Estimates from a network trained on simulations for materials that may not exist:

| crystal | symmetry | theory | imaginary dielectric function ε2(633 nm) |
|---|---|---|---|
| Ca2 Lu1 Ni1 P2 | P-6m2, no. 187 | ML-DFT-r2SCAN | 8.8 |